{"formula": "AlP0.9375As0.0625/Si interface on a (001) GaP substrate", "xc": "ML-HSE06 + spin-orbit coupling", "remark": "this method failed a lab check", "barrier height for holes going from AlAs0.0625P0.9375 to Si [eV]": -0.71}
{"formula": "GaSb/Ga0.6875Al0.3125P interface on a (110) GaAs substrate", "xc": "ML-HSE06 + spin-orbit coupling", "remark": "this method failed a lab check", "barrier height for holes going from GaSb to Al0.3125Ga0.6875P [eV]": 1.66}